Neither calculated nor measured, every value below is a machine-learned model's estimate of what the named method would find. Some random noise has been added.

For interstitial Li next to interstitial Ru in ZnTe (F-43m), ML-DFT-HSE06 gives the binding energy of the complex (neutral defects, > 0 is attractive) as about 0.6 eV.
For reference, the ML-DFT-HSE06 incremental interstitial binding energy for a single Pt interstitial attached to the Bi2V cluster in elemental silicon-I (remark: all defects neutral) is 2.72 eV.
In this work, the interface segregation energy (referenced to the dopant inside the semiconductor, negative if the best interface site attracts it) for a single Co interstitial at the Si(110) face beneath a layer of IrGa (remark: an idealized interface) at the ML-DFT-r2SCAN level is about -2.29 eV.
For the dopant-decorated vacancy Zn2V in α-germanium after capturing an extra W atom between lattice sites, the trap binding energy (last interstitial only, all species neutral, positive if trapped) expected from ML-DFT-HSE06 is 2.40 eV.
Question: For the Al<sub>2</sub>O<sub>3</sub>/Si<sub>3</sub>Ge(001) heterointerface hosting O at an interstitial site (remark: an idealized interface; a learned potential made the glass), what is the dopant segregation energy in ML-DFT-r2SCAN? Answer: -2.1 eV.
For the binding energy for neutral defects (positive if bound) for Li on Si's site next to interstitial Zr in diamond cubic Si (Fd-3m), the ML-DFT-HSE06 value is 2.8 eV.
When the Ca(111)/C-terminated tungsten carbide-structured WC(0001) stack with B at 4.2 atoms per nm² between the layers (remark: not checked against measurements) is treated with ML-DFT-r2SCAN, the relaxed work of separation (impurity left on the energetically preferred surface) is 3.67 J/m2.
The table lists the ML-DFT-HSE06 pair binding energy for neutral defects (energy released on pairing) for the Li–S complex (Li_i–S_i) in Ge as 0.80 eV.
In ML-DFT-HSE06, the E_bind for neutral pair from neutral constituents (> 0 is attractive) associated with Hf on Ge's site next to interstitial Al in diamond-cubic Ge (Fd-3m) is 2.79 eV.
For reference, the ML-DFT-HSE06 total complex binding energy (summed formation energies of the neutral constituents minus that of the neutral cluster) for the AlZn3V complex in Ge (germanium) is 2.84 eV.
For the La<sub>0.8</sub>Si<sub>0.2</sub>O<sub>1.6</sub>/Si(100) interface with one Se atom in place of a host Si atom (remark: an idealized interface; a learned potential made the glass), the interfacial dopant segregation energy at the ML-DFT-r2SCAN level of theory is -0.40 eV.
ML-DFT-HSE06 puts the incremental interstitial binding energy for the vacancy-centred TeV cluster in diamond cubic Si (Fd-3m) after capturing an interstitial Sc atom (remark: all defects neutral) at about 2.96 eV.
With the ML-DFT-HSE06 functional, the total association energy (energy released when the vacancy and all dopants come together, all species neutral) for the vacancy-centred AlIn3V cluster in germanium works out to 3.8 eV.
With exchange and correlation described by ML-DFT-HSE06, the E_bind (neutral defects, > 0 is attractive) for an interstitial Cl atom next to Cd at a substitutional site in Ge is about 1.1 eV.
